Estimated by a model fitted to DFT

When La on Al's site next to interstitial Na in θ-Al2O3 is calculated with ML-estimated HSE06, the reaction energy gain for La_Al(+1) + Na_i(+1) → La_Al–Na_i(+2) is -0.09 eV.
When Zn on the Ti sublattice and P on the O sublattice on neighbouring sites in anatase TiO2 [I41/amd] is calculated with surrogate HSE06, the binding energy, neutral complex from neutral partners is 4.37 eV.
When a tantalum atom occupying a lanthanum site beside magnesium substituting for aluminum in rhombohedral perovskite LaAlO3 is calculated with ML-estimated HSE06, the binding energy (positive if they attract) (Mg_Al(0) + Ta_La(+2) → Mg_Al–Ta_La(+2)) is 0.42 eV.
We ran ML-predicted HSE06 on the P_Si substitutional defect immediately neighbouring one C atom in an interstitial position in diamond cubic Si [Fd-3m] and found that its binding energy with the Fermi level at mid-gap is 0.42 eV.
We ran ML-estimated HSE06 on interstitial F next to interstitial K in wurtzite GaN and found that its reaction energy gain for F_i(0) + K_i(+1) → F_i–K_i(+1) is 0.48 eV.
When a complex of Li substituting for Si and a Mg_Si substitution in α-quartz SiO2 is calculated with ML-HSE06, the binding energy of the neutral pair is 3.93 eV.
When the B_Si-Cl_Si pair in 4H-SiC is calculated with surrogate HSE06, the energy gain upon B_Si(-1) + Cl_Si(+2) → B_Si–Cl_Si(+1) is 1.27 eV.
When the Te_As-C_i complex in zinc-blende GaAs [F-43m] is calculated with surrogate HSE06, the E_B (neutral) is 0.86 eV.
When a complex of a C_Hf substitution and tin at a hafnium site in baddeleyite-type HfO2 is calculated with ML-estimated HSE06, the energy gain upon C_Hf(+1) + Sn_Hf(0) → C_Hf–Sn_Hf(+1) is 0.46 eV.
When a Mg_Zr substitution paired with substitutional S on the O sublattice in HfZrO4 [Pc] (an ordered alloy) is calculated with surrogate HSE06, the energy released by the reaction Mg_Zr(-2) + S_O(+4) → Mg_Zr–S_O(+2) is 3 eV.
We ran surrogate HSE06 on a complex of a Cl atom occupying an O site and In in place of one Zr atom in monoclinic ZrO2 [P21/c] and found that its binding energy evaluated at mid-gap is 0.88 eV.
When antimony substituting for gallium paired with a Na_i interstitial in InGaZnO4 [P2/m] (an ordered alloy) is calculated with surrogate HSE06, the binding energy evaluated at mid-gap is -0.72 eV.
We ran ML-predicted HSE06 on the 1NN complex of a single H interstitial with Te on the N sublattice in wurtzite AlN and found that its binding energy at E_F = mid-gap is 0.21 eV.
When Sb on the Ga sublattice immediately neighbouring a single S atom replacing O in β-Ga2O3 is calculated with ML-HSE06, the energy gain upon S_O(+4) + Sb_Ga(+2) → S_O–Sb_Ga(+6) is -2.25 eV.
We ran estimated HSE06 on B on N's site next to Y on B's site in hexagonal BN and found that its binding energy (positive if they attract) (B_N(0) + Y_B(+1) → B_N–Y_B(+1)) is 2.3 eV.
We ran surrogate HSE06 on an extra Co atom between lattice sites and Lu occupying one Sn site on neighbouring sites in litharge-type SnO and found that its binding energy (positive if they attract) (between neutral defects) is 1.11 eV.